Estimates for ideal, clean interfaces

We ran ML-estimated r2SCAN+rVV10 on Pnma LaYO<sub>3</sub>(100) grown on Cmc2<sub>1</sub> BaMgF<sub>4</sub>(010) and found that its ideal work of separation is 0.96 J/m2.
We ran ML-estimated r2SCAN+rVV10 on P6<sub>3</sub>/mmc Mg(10-10) grown on P6/mmm ThIr<sub>5</sub>(11-21) and found that its ideal work of separation is 3.38 J/m2.
When Pmn2<sub>1</sub> Cu<sub>3</sub>AsS<sub>4</sub>(010) grown on P4<sub>2</sub>/nmc HfO<sub>2</sub>(101) is calculated with ML-estimated r2SCAN+rVV10, the ideal work of separation is 0.8 J/m2.
When Pm-3m TiRe(110) grown on Fm-3m MgSe(100) is calculated with ML-estimated r2SCAN+rVV10 (remark: this method failed a lab check: work of separation), the ideal work of separation is 1.76 J/m2.
When F-43m ZnTe(110) grown on Fm-3m CeO<sub>2</sub>(110) is calculated with ML-estimated r2SCAN+rVV10, the ideal work of separation is 0.45 J/m2.
We ran ML-estimated r2SCAN+rVV10 on I4/mmm BaO2(110) on Pnma Ca2Ge(100) and found that its ideal work of separation is 0.98 J/m2.
When F-43m SiC(110) on P63/mmc LiO(0001) is calculated with ML-estimated r2SCAN+rVV10, the ideal work of separation is 1.31 J/m2.
When Cmcm YSi(111) grown on R-3m NaInS<sub>2</sub>(10-14) is calculated with ML-estimated r2SCAN+rVV10 (remark: this method failed a lab check: work of separation), the ideal work of separation is 0.86 J/m2.
When Sb(0001) on N-ended Ta2N(11−21) (ε-Fe2N structure) is calculated with ML-estimated r2SCAN+rVV10 (remark: this method has passed no lab check, and failed one on pairs that react), the ideal work of separation is 0.63 J/m2.
When Cu(001) bonded to WSi<sub>2</sub>(110) is calculated with ML-estimated r2SCAN+rVV10 (remark: this method has passed no lab check, and failed one on pairs that react), the ideal work of separation is 3.44 J/m2.
When P-3m1 Ta<sub>2</sub>C(01-11) grown on P6<sub>3</sub>/mmc La(0001) is calculated with ML-estimated r2SCAN+rVV10, the ideal work of separation is 2.62 J/m2.
We ran ML-estimated r2SCAN+rVV10 on Zr(0001) bonded to α-cristobalite-type SiO<sub>2</sub>(001) (remark: this method failed a lab check: a work of adhesion's change between two substrates) and found that its ideal work of separation is 3.17 J/m2.
We ran ML-estimated r2SCAN+rVV10 on C2/m Ni<sub>3</sub>Sn<sub>4</sub>(100) grown on P-3m1 La<sub>2</sub>O<sub>3</sub>(0001) (remark: this method failed a lab check: work of separation) and found that its ideal work of separation is 1.32 J/m2.
When Fe(110) bonded to SrO(110) is calculated with ML-estimated r2SCAN+rVV10 (remark: this method failed a lab check: a work of adhesion's change between two substrates), the ideal work of separation is 1.51 J/m2.
When R-3m RbHoSe<sub>2</sub>(11-20) grown on R-3c CaCO<sub>3</sub>(10-14) is calculated with ML-estimated r2SCAN+rVV10, the ideal work of separation is 0.61 J/m2.
We ran ML-estimated r2SCAN+rVV10 on ScAlN2 (010) [wurtzite (10-10)] grown on Rb2PtCl6 (100) and found that its ideal work of separation is 0.69 J/m2.
When I4/mmm Y<sub>2</sub>BiO<sub>2</sub>(001) grown on C2/c Cu<sub>6</sub>Sn<sub>5</sub>(001) is calculated with ML-estimated r2SCAN+rVV10, the ideal work of separation is 2.19 J/m2.
When R-3m HgIn(01-12) on Fm-3m Co2MnSn(111) is calculated with ML-estimated r2SCAN+rVV10, the ideal work of separation is 2.65 J/m2.
When Pnnm Zr<sub>2</sub>Se(100) grown on R-3m Bi<sub>2</sub>Se<sub>3</sub>(0001) is calculated with ML-estimated r2SCAN+rVV10 (remark: this method failed a lab check: work of separation), the ideal work of separation is 1.31 J/m2.
We ran ML-estimated r2SCAN+rVV10 on P-62m TaN(10-10) grown on P4/mmm TiAl(101) and found that its ideal work of separation is 5.73 J/m2.
We ran ML-estimated r2SCAN+rVV10 on Pm-3m TiRu(111) grown on P-3m1 TiTe<sub>2</sub>(0001) and found that its ideal work of separation is 2 J/m2.
We ran ML-estimated r2SCAN+rVV10 on Imma BaAg<sub>2</sub>(011) grown on P4<sub>1</sub>2<sub>1</sub>2 Ti<sub>5</sub>Si<sub>4</sub>(100) and found that its ideal work of separation is 1.68 J/m2.
When C2/m TaAs<sub>2</sub>(10-1) grown on I-4 BPO<sub>4</sub>(100) is calculated with ML-estimated r2SCAN+rVV10 (remark: this method failed a lab check: work of separation), the ideal work of separation is 0.21 J/m2.
When P-62m CaAgP(10-10) grown on F-43m GaAs(111)A is calculated with ML-estimated r2SCAN+rVV10, the ideal work of separation is 1.62 J/m2.